Learned estimates of DFT results for known or invented materials

ML-r²SCAN predicts that BaGa4O7 in C2/c (at 300 K) has a heat-capacity-weighted anharmonic phonon linewidth as a percentage of frequency of 1.78.
ML-r2SCAN+rVV10 predicts that RbBa2PaS5 in Immm has a mh* (∥ c) of 4.8 mₑ.
ML-r²SCAN gives Pd5Ga2Al in Pmma an imaginary dielectric function ε2 (interband only) at 1.25 eV of 33.3.
ML-r²SCAN predicts that AgFeOSe in Pnma has a vibrational free energy at 50 K of 36.9 meV per atom.
ML-r²SCAN gives YSF in Pc a hole polaron binding energy of 130 meV.
ML-r2SCAN+U predicts that FeVPt2O6 in Cmmm has a vibrational free energy at 298 K of 47 meV per atom.
ML-r2SCAN+rVV10 with HSE06 band edges predicts that Al vacancy in GaAlTe2 in P63mc (remark: further charges may be stable) has a charge-state transition level (0/-1) under the CBM of 1.18 eV.
ML-r²SCAN gives a neutral missing gold atom in YAuHf in P-62m (Au-rich) a formation energy before geometry optimization of 3.10 eV.
ML-r2SCAN+U predicts that RbBa2VGa3F15 in P2 has a TCW of -5 K.
ML-r²SCAN gives Ta6Ti19Nb2Ga3Pt3 in Cmmm an imaginary dielectric function ε2 (interband only) at 1.5 eV of 32.6.
ML-r²SCAN gives KBe4SbO7 in P63mc a minimum phonon thermal conductivity of 2.53 W/mK.
ML-r²SCAN gives Ca2V5Cr4CoNi3 in P4/mmm a Fermi-surface rms average of vF of 2.15 ×10⁵ m/s.
ML-r²SCAN gives SrCu2Ga in R3m a tensile modulus of 72 GPa.
ML-r²SCAN predicts that Fr4Al5Bi6W5 in Amm2 has an imaginary dielectric function ε2 (interband only) at 1 eV of 7.8.
ML-r²SCAN gives AgPt9In2 in P4/mmm a smallest principal Drude plasma energy ħω_p of 4.16 eV.
ML-r²SCAN gives ZnCO3 in R-3c a total integrated IR intensity of 4214 km/mol.